Machine-learning estimates for real and hypothetical materials:

| Crystal | Symmetry | Theory | Modulus of rigidity [GPa] |
|---|---|---|---|
| hexagonal BaGeGa | P$\bar{6}$m2 | ML-r2SCAN meta-GGA | 38 |
| cubic sodium tantalum nitride (NaTaN$_2$) | Fd$\bar{3}$m | ML-r2SCAN meta-GGA | 130 |
| double perovskite Ba$_2$GdRuO$_6$ | - | ML-r2SCAN meta-GGA | 77 |
| Ag2ScGe | F-43m | ML-DFT (PBEsol) | 19 |
| HfZrCSe | P-6m2 | ML-r2SCAN meta-GGA | 119 |
| rhombohedral titanium oxide (Ti$_3$O$_2$) | R$\bar{3}$c | ML-DFT (PBEsol) | 123 |
| tetragonal In$_2$Cu$_2$Ge$_4$P$_7$Se | P$\bar{4}$2$_1$m | ML-r²SCAN+rVV10 | 37 |
| rhombohedral La$_6$Al$_6$ZnCuO$_{18}$ | R3 | ML-r2SCAN meta-GGA | 86 |